Cu₂CaGeO₄ (space group C2/m) by ML-r²SCAN+U => modulus of elasticity in shear 50 GPa
Cs2LuYGe2S8 (space group P21) by ML-r2SCAN => modulus of elasticity in shear 15 GPa